Formula; Symmetry; Method; J_s [T]
Ba3CoNiAu; C2/c; ML-r2SCAN+rVV10; 0.010